Crystal & Space group & Case & Theory & Result \\
\hline
Er₃Zn₅Si₄Ni₃Ge₂ & P3̄m1, No. 164 & - & ML-r2SCAN, quasi-harmonic to first order & mean linear thermal expansion coefficient at room temperature from r2SCAN 12.7 10⁻⁶/K \\
KBiO₃ (potassium bismuthate) & P4₁, No. 76 & - & ML-r2SCAN & ε∞ 4.13 \\
(1 0 1)-oriented InAu surface & P4/mmm, No. 123 & - & ML-r2SCAN & surface energy σ 0.47 J/m^2 \\
RbBiSe₂ & R3̄m, No. 166 & - & ML-r2SCAN+rVV10 & electron effective mass m* 0.227 mₑ \\
AsPPt₂N₂ & Pnma, No. 62 & T = 300 K & ML-r2SCAN+rVV10 & kL (no isotope scattering) 37 W m-1 K-1 \\
(0 0 1)-oriented La₃CuC₃ surface & P4/mmm, No. 123 & - & ML-r2SCAN & surface energy σ 0.91 J/m^2 \\
a-Ge–Sb–S (9 at.% Ge, 26 at.% Sb and 65 at.% S) & - & - & an ML model of a learned potential & mass density 3.51 g/cm3 \\
Ru₂MnSi & Fm3̄m, No. 225 & - & ML-PBEsol & bulk resistivity at room temperature 38.0 μΩ·cm \\